Estimates for ideal, clean interfaces

formula  theory  work of separation [J/m²]
film of orthorhombic AlInN2(010) [wurtzite (10-10)] on triclinic HfZrO4(101) [baddeleyite (-101)]  ML-r2SCAN+rVV10  2.28